These calculated values have been blurred a little, so none is exact

| Compound | Space group | System | Theory | Result |
|---|---|---|---|---|
| monoclinic HfO2 | P21/c | nearest-neighbor pair of a Zr atom occupying a Hf site and Ta replacing a Hf atom | approximate HSE06 | binding energy with the Fermi level at the conduction band's bottom 0.16 eV |
| wurtzite GaN | - | substitutional Cd on the Ga site in the first coordination shell of a single Mg atom replacing Ga | approximate HSE06 | binding energy with the Fermi level at the valence band's top 0.24 eV |